These calculated values have been blurred a little, so none is exact

With approximate HSE06, we obtain for the magnesium-zirconium pair (MgHf–ZrHf) in polar orthorhombic HfO2 (#29) a binding energy E_b (E_F = E_v + E_g/2, energy cost of separating the pair) of 0.15 eV.